Wherever a method is named below, the value is a machine-learned estimate of what it would give, not a calculation or measurement. Some random noise has been added.

For the E<sub>b</sub> (positive means attraction) for neutral pair from neutral constituents for Cd on Si's site next to interstitial Na in zinc-blende SiGe (F-43m, an ordered alloy), the ML-predicted DFT-HSE06 value is about 1.92 eV.
For reference, the ML-predicted DFT-HSE06 binding energy (positive if they attract) (between neutral defects) for hydrogen substituting for germanium paired with zirconium substituting for silicon in zincblende GeSi (ordered alloy) is about 2.7 eV.
ML-predicted DFT-HSE06 puts the binding energy for neutral defects (positive means attraction) for the P–Mn complex (PSi–MnSi) in diamond cubic Si (Fd-3m, No. 227) at about 2.0 eV.
For the Cu-Zn pair (Cu_i–Zn_Ge) in zinc-blende Si0.5Ge0.5 (atomically ordered alloy), ML-predicted DFT-HSE06 gives the pair binding energy for neutral defects (positive = bound) as about 1.5 eV.
The short answer is that the ML-predicted DFT-HSE06 pairing energy for neutral defects (energy cost of separating the pair) for Co on Si's site next to Mg on Ge's site in zinc-blende SiGe (F-43m, an ordered alloy) is 1.1 eV.
In this work, the interstitial trapping energy (energy before capture minus energy after, neutral charge states throughout) for sodium at an interstitial site bound to the AsV cluster in diamond-cubic Ge (Fd-3m) at the ML-predicted DFT-HSE06 level is 1.5 eV.
The value we adopt for the ML-predicted DFT-HSE06 E_bind (neutral defects, > 0 is attractive) of a Cr–N defect pair (Cr_i–N_i) in diamond-cubic germanium (Fd-3m, No. 227) is about 2.5 eV.
The table lists the ML-predicted DFT-HSE06 binding energy Eb (neutral defects, positive means attraction) for an Ag interstitial defect adjacent to an Ag interstitial defect (Ag(i)–Ag(i)) in zinc-blende SiGe (alloy in an ordered configuration) as 0.8 eV.
ML-predicted DFT-HSE06 puts the binding energy (positive if they attract) (between neutral defects) for Co on Ge's site next to Li on Ge's site in zinc-blende SiGe (F-43m, an ordered alloy) at about 1.0 eV.
Going by ML-predicted DFT-HSE06, the interstitial trapping energy (energy before capture minus energy after, neutral charge states throughout) for the defect in diamond-cubic Ge (Fd-3m) made by adding the fluorine interstitial to a dopant-vacancy complex of composition In2V should be 1.6 eV.
If ML-predicted DFT-HSE06 is used for a vacancy decorated with one C and two Ga on adjacent substitutional sites in Si-I, the resulting total neutral-cluster binding energy is about 3.3 eV.
The ML-predicted DFT-HSE06 binding energy (neutral defects, positive means attraction) for interstitial sodium neighboring zinc at a substitutional site in diamond cubic silicon is about 1.55 eV.
With exchange and correlation described by ML-predicted DFT-HSE06, the pair binding energy (neutral pair from neutral constituents, isolated defects minus complex) for a Mg-on-Si substitution neighboring a Na-on-Ge substitution in zinc-blende GeSi (F-43m, no. 216, ordered alloy structure) is 1.95 eV.
Question: For the Ni–Ta complex (Ni_Ge–Ta_Si) in zinc-blende Si₀.₅Ge₀.₅ (F-43m, no. 216, an ordered alloy), what is the binding energy (positive if they attract) (between neutral defects) in ML-predicted DFT-HSE06? Answer: 2.1 eV.
For a system consisting of an interstitial molybdenum atom bound to a monovacancy with three As substituted in its first shell in Si-I, the ML-predicted DFT-HSE06 trapping energy (energy released when the neutral cluster binds one more neutral interstitial) is 2.4 eV.
At the ML-predicted DFT-HSE06 level, the binding energy Eb (positive if bound) for neutral pair from neutral constituents for a pair made of substitutional Ga and an interstitial Co atom in Si is 1.44 eV.
With ML-predicted DFT-HSE06, the trapping energy (energy released when the neutral cluster binds one more neutral interstitial) for the dopant-decorated vacancy BV in diamond cubic Si (Fd-3m) with interstitial tungsten attached is about 4.1 eV.
